Y5Ge3 (10-10) contact to HfSiO4 (100)
functional: ML-r2SCAN+rVV10 with HSE06 band edges
remark: this method failed a lab check
electron barrier: 1.81 eV

NbO (100) contact to B (10-11)
functional: ML-r2SCAN+rVV10 with HSE06 band edges
remark: this method failed a lab check
electron barrier: 1.49 eV

Cu (111) contact to CuBS2 (101)
functional: ML-r2SCAN+rVV10 with HSE06 band edges
remark: this method failed a lab check
electron barrier: 1.60 eV

Ta (110) contact to K2SnCl6 (111), lattice match 3
functional: ML-r2SCAN+rVV10 with HSE06 band edges
remark: this method failed a lab check
electron barrier: -0.16 eV

RuAl (111) contact to CaO (100)
functional: ML-r2SCAN+rVV10 with HSE06 band edges
remark: this method failed a lab check
electron barrier: 2.15 eV

Pm-3m LaMg(110) on Pnma Sr3GeO(100)
functional: ML-r2SCAN+rVV10 with HSE06 band edges
remark: this method failed a lab check
electron barrier: 0.52 eV

P-31m Ta2N(11-2-1) on P-3m1 ZrSe2(0001)
functional: ML-r2SCAN+rVV10 with HSE06 band edges
remark: this method failed a lab check
electron barrier: 0.14 eV

Fm-3m Pb(110) on P41212 TeO2(101)
functional: ML-r2SCAN+rVV10 with HSE06 band edges
remark: this method failed a lab check
electron barrier: 1.26 eV

Cu (100) contact to Au2O3 (010)
functional: ML-r2SCAN+rVV10 with HSE06 band edges
remark: this method failed a lab check
electron barrier: 1.35 eV

SrTl (100) contact to SrZnO2 (100), lattice match 2
functional: ML-r2SCAN+rVV10 with HSE06 band edges
remark: this method failed a lab check
electron barrier: 1.03 eV

Cmcm Pd3S(110) on Fd-3m C(111)
functional: ML-r2SCAN+rVV10 with HSE06 band edges
remark: this method failed a lab check
electron barrier: 4.11 eV

Cu (100) contact to InI (010)
functional: ML-r2SCAN+rVV10 with HSE06 band edges
remark: this method failed a lab check
electron barrier: 0.54 eV